formula  symmetry  theory  remark  result
Ca2Y6Nb15V5Mo4  I4/mmm  ML-DFT-r2SCAN  -  modulus of rigidity (G) 30 GPa
Zn$_2$NO$_4$  Imma, No. 74  ML-DFT-HSE06  -  predicted bandgap 2.6 eV
K$_2$TiTeSe$_2$  Cmcm, No. 63  ML-r²SCAN+rVV10  -  κ$_L$ (avg., isotopically pure, 300 K, r2SCAN-BTE) 0.9 W/mK
Ca-Ag-In compound Ca$_2$Ag$_6$In  P-3m1, No. 164  ML-DFT-r2SCAN  -  predicted bandgap 0.0 eV
C18H14N2O4S  P-1  ML-r²SCAN+rVV10  -  E$_{form}$ -0.1 eV per atom
Ti3Al4Ga2Cu3  P4/mmm  ML-r²SCAN+rVV10  -  E$_{form}$ -0.4 eV per atom
Hf$_2$Pd/Si (001), with Au segregated at the interface  -  ML-r²SCAN with HSE06 band edges  this method failed a lab check  n-type Schottky barrier height 0.4 eV
SrZrO3/KNbO3 on LaInO3(001)  -  an ML model of a dielectric-dependent hybrid+SOC  this method failed a lab check  conduction band discontinuity ΔE$_c$ (positive if higher in the second layer) -2.5 eV